Approximate values: calculated results with some random noise added.

The value we adopt for the approximate HSE valence-band edge of Ge above that of Si of the interface of Ge on Si(110) is 0.96 eV.
We report the approximate r²SCAN solute–vacancy pair binding energy (negative = repulsive) for migration of the Ga_Ag–V_Ag pair in fcc Ag as 0.1 eV.
Here the upper bound on the 3D migration barrier for diffusion of interstitial Ar in wurtzite ZnO (charge state 0) is given by approximate r²SCAN as 1.30 eV.
What does approximate r²SCAN+rVV10 with HSE06 band edges give for the conduction-band edge of the top layer above that of the bottom layer of YOBr on HfS2? 2.8 eV.
With exchange and correlation described by approximate r²SCAN+rVV10, the work of separation for a monoclinic PbTi3O7(100)/monoclinic Sr2B2O5(001) stack is about 1.32 J m⁻².
Result for tetragonal TiH2(101) deposited on hexagonal AlN(11-20) (remark: this method failed a lab check: a barrier's change between two metals on one substrate), approximate r²SCAN+rVV10 with HSE06 band edges level, electron barrier height: about 1.85 eV.
Note that the approximate r²SCAN (VASP, on a learned potential's structure, cutoff ev: 450, mesh ang: 32, semicore: True) segregation energy per defect for the Mo Σ13(510) GB with interstitial O at site 1 and substitutional O at the large-volume site is -2.19 eV.
The approximate HSE value of the complex binding energy (positive if bound) for Fermi energy at the valence band edge for Si on Sb's site next to interstitial H in zinc-blende GaSb (F-43m) is 0.98 eV.
For the Si0.75Ge0.25/Si(001) heterointerface (remark: the alloy is an ordered stand-in), the approximate HSE conduction-band edge of Si0.75Ge0.25 above that of Si is about -0.07 eV.
According to approximate r²SCAN, the migration barrier for 3D diffusion for diffusion of interstitial Sb in fluorite-type CaF2 (charge state -1) (remark: The lowest form's or the saddle's largest moves, in the smaller cell and then in HSE06, add up to over 0.8 Å, so HSE06's value is less sure) equals about 0.1 eV.
Next is a Mg dopant on a Hf site next to a F dopant on an O site in monoclinic HfO2, where approximate r²SCAN puts the E(d = 3.92 Å) − E(nearest pair) for q = -1 (lowest found) at 0.8 eV.
Using approximate r²SCAN, we find that the energy to move the impurity from the Si0.75Ge0.25 interior to the silicon interior for the Si-on-Si0.75Ge0.25(001) heterojunction with C incorporated on an interfacial Ge or Si lattice site (areal density 1.66 × 10¹⁴ cm⁻²) (remark: the alloy is an ordered stand-in) is -0.07 eV.
Within the approximate HSE06 + SOC approximation, the segregation energy relative to the bulk for In for Si in plane 3 (site 4, with 4 Si as neighbours) at a contact of amorphous Ti0.50Si0.50 on Si, sample 3 takes the value -1.5 eV.
